{"compound": "CdInI3", "space_group": "C2/m", "system": "at 300 K", "method": "ML-r2SCAN+rVV10", "median group velocity of heat-carrying phonons [km/s]": 1.06}
{"compound": "CrGaY2O6", "space_group": "#14", "system": "T = 300 K", "method": "ML-r2SCAN+U", "median group velocity of heat-carrying phonons [km/s]": 3.7}
{"compound": "CdZnBe2Ge4As8", "space_group": "#119", "system": "T = 300 K", "method": "ML-r2SCAN meta-GGA", "median group velocity of heat-carrying phonons [km/s]": 2.4}
{"compound": "MgCuS3", "space_group": "#15", "system": "T = 300 K", "method": "ML-r2SCAN+rVV10", "median group velocity of heat-carrying phonons [km/s]": 2.7}
{"compound": "Na2Si2S5", "space_group": "Cmcm", "system": "at 300 K", "method": "ML-r2SCAN meta-GGA", "median group velocity of heat-carrying phonons [km/s]": 1.8}
{"compound": "Ho(GeO3)Cl", "space_group": "Pmmn", "system": "at 300 K", "method": "ML-r2SCAN meta-GGA", "median group velocity of heat-carrying phonons [km/s]": 2.5}
{"compound": "HgLi4P2", "space_group": "#166", "system": "T = 300 K", "method": "ML-r2SCAN+rVV10", "median group velocity of heat-carrying phonons [km/s]": 2.5}
{"compound": "MnLiP", "space_group": "#129", "system": "T = 300 K", "method": "ML-r2SCAN meta-GGA", "median group velocity of heat-carrying phonons [km/s]": 3.2}